# Estimates from a network trained on simulations for real and hypothetical materials (not first-principles results)

ML-r²SCAN with HSE06's shift run on amorphous Na55Al39Si6 oxide (remark: a learned potential made the glass; this method failed a lab check) finished: predicted Tauc-plot optical bandgap = 4.52 eV
ML-r²SCAN+rVV10 run on RbLiLa2O4 (Cmcm, No. 63) finished: electron band mass = 0.91 m0
ML-r2SCAN run on La6Mn6Ag2Ge3N4 (001) (I4/mmm, No. 139) finished: surface energy σ = 0.88 J/m2
ML-r2SCAN run on SrAg6F8 (R-3, No. 148) finished: electron band mass = 0.53 m0
ML-r2SCAN run on CrSF (201) (P4/nmm, No. 129) finished: E_vac − E_VBM = 5.86 eV
ML-HSE06 run on Ba2SrSc3P3O3 (C2/c) finished: predicted Eg = 1.63 eV
ML-r2SCAN run on NbNi3 on GaN(0001) finished: interfacial energy γ = 1.92 J/m2
ML-r²SCAN with hybrid band edges run on 1L WS2 with an a-Y0.6Nb0.4O1.9 overlayer (remark: a learned potential made the glass; this method failed a lab check) finished: CBO (insulator relative to the semiconductor) = 1.62 eV
ML-r2SCAN run on AuScSnS3 (Pnma, No. 62), calculated at 300 K finished: κL (isotopically pure) = 1.26 W m-1 K-1
ML-r²SCAN+D4 run on CeCd3 (Fm-3m, No. 225) finished: shear modulus = 25.3 GPa
ML-r2SCAN run on Sr3HgN (100) (Pm-3m, No. 221) finished: E_vac − EF = 2.62 eV
ML-r2SCAN run on LuRu/a-SiO2 interface (remark: a learned potential made the glass; this method failed a lab check) finished: effective metal work function = 3.43 eV
ML-r2SCAN run on Ga2BaPt3 (P6/mmm) finished: shear modulus = 56 GPa
ML-r2SCAN run on GeO2 (P43212), (101) surface finished: surface energy σ = 1.11 J/m2
ML-r²SCAN with HSE06 band edges run on Hf2Ga on diamond(111) (remark: this method failed a lab check) finished: Schottky barrier Φn = 4.10 eV
ML-r²SCAN with HSE06 band edges run on Pt3Si on a SiGe(001) substrate (remark: this method failed a lab check) finished: Schottky barrier Φn = 0.82 eV